ML estimates for known or invented materials (not calculations)

When monoclinic KCaWMnO8 (P2/c) is calculated with ML-r2SCAN, the bulk modulus is 51.0 GPa.

We ran ML-r2SCAN+rVV10 on NbB2 (10-11) (P6/mmm) on an Y2C (0001) (R-3m) substrate (remark: this method failed a lab check) and found that its work of separation is 2.95 J/m².